Estimated by a model fitted to DFT

hexagonal AuSn (10-10) on zircon-type NbBO$_4$ (110) | ML-predicted r2SCAN+rVV10 (remark: this method failed a lab check: work of separation) | W$_{sep}$: 0.44 J/m2
rhombohedral Al$_2$O$_3$ (0001) on orthorhombic PtF$_4$ (010) | ML-predicted r2SCAN+rVV10 | W$_{sep}$: 1.25 J/m2
Fd-3m Bi2Ir2O7(111) on Fm-3m HfO2(111) | ML-predicted r2SCAN+rVV10 (remark: this method failed a lab check: work of separation) | W$_{sep}$: 2.39 J/m2
CaCO$_3$ (10−14) with an Ag (001) overlayer | ML-predicted r2SCAN+rVV10 (remark: this method failed a lab check: a work of adhesion's change between two substrates) | W$_{sep}$: 0.53 J/m2
P4/mmm CoPt(101) on Fm-3m LiBr(100) | ML-predicted r2SCAN+rVV10 (remark: this method failed a lab check: work of separation) | W$_{sep}$: 0.44 J/m2
orthorhombic CoAsS (010) on rhombohedral NaInS$_2$ (10-14) | ML-predicted r2SCAN+rVV10 | W$_{sep}$: 0.78 J/m2
cubic SrS (100) on rhombohedral NaLuS$_2$ (10-14) | ML-predicted r2SCAN+rVV10 | W$_{sep}$: 0.44 J/m2
loellingite FeAs$_2$ (001) on orthorhombic RuSb$_2$ (010) | ML-predicted r2SCAN+rVV10 | W$_{sep}$: 2.06 J/m2